Q: What does ML-r²SCAN+rVV10 give for Al₂O₃-HfO₂-La₂O₃ glass (molar ratio 27.1:49.6:23.3) (remark: a learned potential made the glass)?
A: The dens. is 6.44 g cm⁻³.